# Approximate values from a learned model

Sr$_5$Mg [P6$_3$/mmc, hexagonal] was studied in ML-DFT (r2SCAN), where its bare plasma frequency ω$_{pl}$ equals 2.1 eV.

V$_2$Mn$_9$Zn [P4/mmm, tetragonal] was studied in ML-DFT (r2SCAN), where its bare plasma frequency ω$_{pl}$ equals 3.3 eV.

Within ML-r2SCAN, from the Fermi surface, SrLa$_2$Si$_2$ [P-3m1, trigonal] is found to have an average plasma frequency of 0.9 eV.

Within ML-DFT (r2SCAN), Ba$_4$CeAl$_4$Fe$_2$ [Pmm2, orthorhombic] is found to have a bare plasma frequency ω$_{pl}$ of 1.6 eV.

Within ML-DFT (r2SCAN), Sr$_2$IrAu$_6$Sn [C2/m, monoclinic] is found to have a bare plasma frequency ω$_{pl}$ of 3.4 eV.

Ta6W5Ir [C2/m] was studied in ML-r2SCAN, from the Fermi surface, where its average plasma frequency equals 5.1 eV.

Within ML-DFT (r2SCAN), VIn$_2$Ni$_6$Sn$_2$N$_5$ [Pmm2, orthorhombic] is found to have a bare plasma frequency ω$_{pl}$ of 3.0 eV.

Within ML-DFT (r2SCAN), Ca4Au3Al [Pmm2] is found to have a bare plasma frequency ω$_{pl}$ of 3.9 eV.

Yb$_6$Ce$_3$Co$_4$Cl$_{14}$ [I4/mcm, tetragonal] was studied in ML-DFT (r2SCAN), where its bare plasma frequency ω$_{pl}$ equals 0.4 eV.

AgTi$_4$S$_8$ [R-3m, rhombohedral] was studied in ML-DFT (r2SCAN), where its bare plasma frequency ω$_{pl}$ equals 2.1 eV.

Sr16Li12Mn3Sn [Pmm2] was studied in ML-DFT (r2SCAN), where its bare plasma frequency ω$_{pl}$ equals 1.7 eV.

Mn16Al3Pd2Au3 [Cm] was studied in ML-DFT (r2SCAN), where its bare plasma frequency ω$_{pl}$ equals 2.2 eV.

Within ML-DFT (r2SCAN), FePd$_{14}$Pt [P-3m1, trigonal] is found to have a bare plasma frequency ω$_{pl}$ of 5.2 eV.

Within ML-DFT (r2SCAN), Cu3AlS4 [I-42m] is found to have a bare plasma frequency ω$_{pl}$ of 3.2 eV.

Y9TiZn2InGe12Rh14 [Pm] was studied in ML-DFT (r2SCAN), where its bare plasma frequency ω$_{pl}$ equals 2.8 eV.

Within ML-DFT (r2SCAN), Mg2Al3Co3NiSn [P31m] is found to have a bare plasma frequency ω$_{pl}$ of 3.4 eV.